* NaAlGe3Te2Se4 in C2, tellurium vacancy: ML-DD-RSH-CAM (remark: further charges may be stable) (0/1−) thermodynamic transition level above the valence band edge 1.6 eV
* Mg2PN3 in Cmc21, Si on N's site: ML-DD-RSH-CAM (remark: further charges may be stable) (0/1−) thermodynamic transition level above the valence band edge 3.1 eV
* Nb3SeBr7 in P3m1, niobium vacancy: ML-HSE06 (remark: further charges may be stable) (0/1−) thermodynamic transition level above the valence band edge 0.9 eV
* Li8Ce3PtO12 in P-1, interstitial oxygen: ML-r²SCAN with HSE06 band edges (remark: further charges may be stable) (0/1−) thermodynamic transition level above the valence band edge 1.8 eV
* calcium tantalum aluminum silicate in P321, substitutional magnesium impurity at the aluminum site: ML-r²SCAN with HSE06 band edges (remark: further charges may be stable) (0/1−) thermodynamic transition level above the valence band edge 1.7 eV
* AuSc3O6 in Pbca, Si on Au's site: ML-r²SCAN with HSE06 band edges (remark: further charges may be stable) (0/1−) thermodynamic transition level above the valence band edge 2.3 eV
* Mg2GeO4 in Pnma, Al on Ge's site: ML-DD-RSH-CAM (remark: further charges may be stable) (0/1−) thermodynamic transition level above the valence band edge 3.1 eV
* GdTa3O9 in P21/m, interstitial Ta: ML-r²SCAN with HSE06 band edges (remark: further charges may be stable) (0/1−) thermodynamic transition level above the valence band edge 4.4 eV
* MgBeSn2P4 in I-4, substitutional iron impurity at the tin site: ML-HSE06 (remark: further charges may be stable) (0/1−) thermodynamic transition level above the valence band edge 0.4 eV
* EuLu2Se4 in Pnma, selenium vacancy: ML-r²SCAN+rVV10 with HSE06 band edges (remark: further charges may be stable) (0/1−) thermodynamic transition level above the valence band edge 1.6 eV
* calcium molybdenum oxide in I41/a, substitutional niobium impurity at the molybdenum site: ML-r²SCAN with HSE06 band edges (remark: further charges may be stable) (0/1−) thermodynamic transition level above the valence band edge 1.4 eV
* copper aluminum sulfide in I-42d, substitutional gadolinium impurity at the copper site: ML-HSE06 (remark: further charges may be stable; 4f levels left out) (0/1−) thermodynamic transition level above the valence band edge 2.8 eV
* Mg16SbS15 in Fmm2, substitutional nitrogen impurity at the sulfur site: ML-HSE06 (remark: further charges may be stable) (0/1−) thermodynamic transition level above the valence band edge 0.5 eV
* Ag2CdSnSe2S2 in Fmm2, substitutional gallium impurity at the cadmium site: ML-HSE06 (remark: further charges may be stable) (0/1−) thermodynamic transition level above the valence band edge 1.1 eV
* Nb3SBr7 in P3m1, hydrogen at an interstitial site: ML-HSE06 (remark: further charges may be stable) (0/1−) thermodynamic transition level above the valence band edge 1.4 eV
* Hg2PF in Fd-3m, substitutional nitrogen impurity at the phosphorus site: ML-r²SCAN with HSE06 band edges (remark: further charges may be stable) (0/1−) thermodynamic transition level above the valence band edge 1.1 eV
* Ba25Li3In5Sb24 in I-4m2, substitutional chromium impurity at the lithium site: ML-r²SCAN+rVV10 with HSE06 band edges (remark: further charges may be stable) (0/1−) thermodynamic transition level above the valence band edge 0.6 eV
* SnSiN2 in Pna21, nitrogen vacancy: ML-r²SCAN with HSE06 band edges (remark: further charges may be stable) (0/1−) thermodynamic transition level above the valence band edge 2.0 eV
* lead(II) telluride in Fm-3m, substitutional aluminum impurity at the lead site: ML-HSE06 (remark: further charges may be stable) (0/1−) thermodynamic transition level above the valence band edge 1.0 eV
* BeGeAs2 in I-42d, Al on Ge's site: ML-r²SCAN with HSE06 band edges (remark: further charges may be stable) (0/1−) thermodynamic transition level above the valence band edge 0.0 eV
* Ni3Mn3V4O16 in C2221, manganese antisite on the nickel site: ML-DD-RSH-CAM (remark: further charges may be stable) (0/1−) thermodynamic transition level above the valence band edge 3.6 eV
* RhSbO in P21/c, Rh vacancy: ML-r²SCAN with HSE06 band edges (remark: further charges may be stable) (0/1−) thermodynamic transition level above the valence band edge 0.2 eV
* Ba2B4Se13 in P21/c, N on Se's site: ML-r²SCAN with HSE06 band edges (remark: further charges may be stable) (0/1−) thermodynamic transition level above the valence band edge 0.8 eV
* KSnBi in Imm2, substitutional carbon impurity at the bismuth site: ML-HSE06 (remark: further charges may be stable) (0/1−) thermodynamic transition level above the valence band edge 0.3 eV